Estimated by a model fitted to DFT

At the surrogate r²SCAN+rVV10 level, the tetragonal MoO2(100)/As2O5(101) interface (remark: this method failed a lab check: work of separation) shows a W_sep of 1.1 J/m². At the surrogate r²SCAN+rVV10 level, P6/mmm NbAu2(10-11) on R-3m TlBiS2(0001) (remark: this method failed a lab check: work of separation) shows a W_sep of 0.8 J/m². At the surrogate r²SCAN+rVV10 level, CuPd(110) on MgO(001) (rock salt structure) (remark: this method failed a lab check: a work of adhesion's change between two substrates) shows a W_sep of 1 J/m². At the surrogate r²SCAN+rVV10 level, Na(110) on top of Ga-terminated 211 MAX-structured Ti2GaC(0001) (remark: this method has passed no lab check, and failed one on pairs that react) shows a W_sep of 1.3 J/m². According to surrogate r²SCAN+rVV10, the PtSi(011)/TiCoSb(110) interface (remark: this method failed a lab check: work of separation) has a W_sep of 2.6 J/m². At the surrogate r²SCAN+rVV10 level, the ThRh3(100)/Pb2ZrTiO6(110) [perovskite (100)] interface (remark: this method failed a lab check: work of separation) shows a W_sep of 2.6 J/m². According to surrogate r²SCAN+rVV10, the Bi2Sn2O7(110)/MgSc2S4(110) interface has a W_sep of 1.3 J/m². At the surrogate r²SCAN+rVV10 level, the Cu(110)/TiO(201) interface shows a W_sep of 2.4 J/m². At the surrogate r²SCAN+rVV10 level, the SrPd2(100)/Cu3TaSe4(110) interface (remark: this method failed a lab check: work of separation) shows a W_sep of 1.7 J/m². According to surrogate r²SCAN+rVV10, the Hf5Ge3(10-10)/Ti2InN(0001) interface has a W_sep of 4.3 J/m². According to surrogate r²SCAN+rVV10, I-42m Ag2ZnSnS4(001) on R-3m NiCl2(0001) has a W_sep of 0.3 J/m². At the surrogate r²SCAN+rVV10 level, the Al(100)/ScAl3C3(0001) interface (remark: this method failed a lab check: work of separation) shows a W_sep of 1.4 J/m². At the surrogate r²SCAN+rVV10 level, the MnIr(112)/hexagonal GaN(11-20) interface (remark: this method failed a lab check: work of separation) shows a W_sep of 2.5 J/m². At the surrogate r²SCAN+rVV10 level, Pm-3m PaIr3(100) on Pbcm CaNb2O4(100) (remark: this method failed a lab check: work of separation) shows a W_sep of 2.4 J/m². According to surrogate r²SCAN+rVV10, Ba(110) on top of scheelite-structured BaWO4(101) (remark: this method failed a lab check: a work of adhesion's change between two substrates) has a W_sep of 0.7 J/m². According to surrogate r²SCAN+rVV10, the HfMo2(110)/Os(0001) interface has a W_sep of 5.4 J/m². At the surrogate r²SCAN+rVV10 level, the Ta2GaC(0001)/Ca2PI(0001) interface (remark: this method failed a lab check: work of separation) shows a W_sep of 0.6 J/m². At the surrogate r²SCAN+rVV10 level, the TaO2(101)/Cu2SnTe3(121) interface shows a W_sep of 1.4 J/m². At the surrogate r²SCAN+rVV10 level, the Pd3B(010)/B13C2(0001) interface shows a W_sep of 3.6 J/m². At the surrogate r²SCAN+rVV10 level, the Co2AlSi2(11-20)/Fe3Si(110) interface shows a W_sep of 3.5 J/m². According to surrogate r²SCAN+rVV10, the TmIn3(111)/Nb(100) interface has a W_sep of 2.8 J/m². At the surrogate r²SCAN+rVV10 level, the Cu(110)/CuAu3(100) interface shows a W_sep of 3.2 J/m². According to surrogate r²SCAN+rVV10, the TaNi2(112)/AgAlTe2(110) interface (remark: this method failed a lab check: work of separation) has a W_sep of 2.3 J/m². At the surrogate r²SCAN+rVV10 level, the Na2S(110)/Ca3SiO(001) interface shows a W_sep of 0.8 J/m². According to surrogate r²SCAN+rVV10, the ZrB12(100)/NdSe(100) interface has a W_sep of 2.1 J/m². According to surrogate r²SCAN+rVV10, the hexagonal Co(0001)/SiO2(001) (P4_12_12) interface (remark: this method failed a lab check: work of separation) has a W_sep of 2 J/m². At the surrogate r²SCAN+rVV10 level, Pm-3m AuZn(110) on Fm-3m LaSe(100) shows a W_sep of 1.6 J/m². At the surrogate r²SCAN+rVV10 level, the FeRh(110)/Ba2ZnBi2(110) interface (remark: this method failed a lab check: work of separation) shows a W_sep of 1.2 J/m². According to surrogate r²SCAN+rVV10, Fm-3m Cu(111) on Fmmm Rb2P3(111) (remark: this method failed a lab check: work of separation) has a W_sep of 0.9 J/m². According to surrogate r²SCAN+rVV10, the LaBi(100)/Ca(111) interface has a W_sep of 1.2 J/m². According to surrogate r²SCAN+rVV10, the GeS(001)/KBr(100) interface has a W_sep of 0.2 J/m². At the surrogate r²SCAN+rVV10 level, RuAl(110) on top of antifluorite-structured Li2O(111) (remark: this method failed a lab check: a work of adhesion's change between two substrates) shows a W_sep of 0.7 J/m².